Machine-learning estimates, not calculations

estimated r2SCAN run on HfO2 (P21/c), vacancy-mediated nitrogen diffusion, monoclinic, on O's site, paired with a vacancy of O, charge -1 finished: energy barrier for diffusion (excluding formation) = 3.07 eV
surrogate r2SCAN run on 4H-SiC, interstitial Ta atoms [+4] finished: diffusion barrier = 2.11 eV
ML-HSE06 run on GaAs (F-43m), C atom at an interstitial site in the -2 charge state, zinc-blende finished: migration enthalpy = 1.09 eV
estimated r2SCAN run on AlN, Re interstitial carrying total charge +1, wurtzite finished: migration enthalpy = 2.38 eV
ML-r2SCAN run on monoclinic ZrO2, interstitial Mn atom in the +1 charge state finished: rate-limiting migration barrier = 2.88 eV
ML-estimated r2SCAN run on Y3Al5O12 (Ia-3d), Ta interstitial in the +5 charge state, garnet finished: hopping barrier for long-range diffusion = 1.72 eV
surrogate HSE06 run on germanium, mobile interstitial Ag [+2] finished: migration barrier = 0.49 eV
ML-estimated r2SCAN run on TiO2, Mo on the Ti site paired with a Ti vacancy in charge state -2, anatase finished: migration barrier = 2.66 eV
ML-predicted HSE06 run on CdTe (F-43m), N migration by the interstitial mechanism, zinc-blende, charge -1 finished: kinetic barrier to long-range diffusion = 1.03 eV
estimated r2SCAN run on bulk hexagonal BN, K on interstitial sites carrying total charge +1 finished: energy barrier for diffusion (excluding formation) = 0.27 eV
ML-r2SCAN run on TiC, Au substituting Ti and migrating via a Ti vacancy, rock-salt finished: migration barrier = 5.4 eV
ML-estimated r2SCAN run on AlAs (F-43m), Sn interstitial [+2], zinc-blende finished: hopping barrier for long-range diffusion = 1.43 eV
surrogate r2SCAN run on Al2O3 (R-3c), Ta on interstitial sites, q = 0, corundum finished: hopping barrier for long-range diffusion = 2.18 eV
ML-predicted r2SCAN run on ZnSe (F-43m), interstitial Sc with charge +3, zinc-blende finished: kinetic barrier to long-range diffusion = 1.34 eV
surrogate HSE06 run on BAs, interstitial Au atoms in charge state +1, zinc-blende finished: migration barrier = 1.17 eV
ML-predicted HSE06 run on Y2O3 (Ia-3), migration of interstitial platinum, bixbyite, charge +1 finished: long-range migration barrier = 1.18 eV
ML-predicted r2SCAN run on fluorite CaF2, Be in interstitial configuration carrying total charge +2 finished: migration barrier = 0.97 eV
estimated r2SCAN run on GaSb, Mo(Ga) diffusing via V(Ga) [0], zinc-blende finished: migration barrier = 1.8 eV
estimated r2SCAN run on ZnO, Br_O with a neighbouring V_O carrying total charge +3, wurtzite finished: rate-limiting migration barrier = 1.66 eV
ML-r2SCAN run on Ga2O3 (C2/m), N_O-V_O pair carrying total charge +3, β-phase finished: hopping barrier for long-range diffusion = 1.88 eV
ML-estimated HSE06 run on ZnS (F-43m), I_S–V_S complex carrying total charge +1, zinc-blende finished: energy barrier for diffusion (excluding formation) = 2.84 eV
surrogate HSE06 run on C, Se on the C site paired with a C vacancy carrying total charge +2, diamond-cubic finished: kinetic barrier to long-range diffusion = 9.17 eV
ML-estimated r2SCAN run on MgO (Fm-3m), Mg-site Mn with an adjacent Mg vacancy in the -2 charge state, rock-salt finished: rate-limiting migration barrier = 2.06 eV
estimated HSE06 run on Sc2O3 (Ia-3), diffusing Ge interstitials [0], bixbyite finished: migration barrier = 1.07 eV
ML-predicted r2SCAN run on Si, diffusing Hf interstitials [+2], diamond-cubic finished: hopping barrier for long-range diffusion = 1.97 eV
ML-HSE06 run on LiTaO3, S interstitial in charge state -2, rhombohedral finished: rate-limiting migration barrier = 1.12 eV
surrogate r2SCAN run on ZnTe (F-43m), migration of interstitial La, zinc-blende, charge +1 finished: diffusion barrier = 1.13 eV
ML-estimated r2SCAN run on rock-salt TiN, Ru_N with a neighbouring V_N finished: hopping barrier for long-range diffusion = 3.76 eV
estimated r2SCAN run on MoS2 (P63/mmc), +1 state of Bi on interstitial sites, bulk 2H finished: kinetic barrier to long-range diffusion = 1.35 eV
surrogate r2SCAN run on W (Im-3m), substitutional Sb on the W sublattice diffusing with a W vacancy, bcc finished: migration energy = 2.29 eV
ML-predicted r2SCAN run on BeO (P63mc), C interstitial with charge +4, wurtzite finished: migration barrier = 2.37 eV
ML-estimated r2SCAN run on Pt, Ga_Pt with a neighbouring V_Pt, fcc finished: rate-limiting migration barrier = 1.2 eV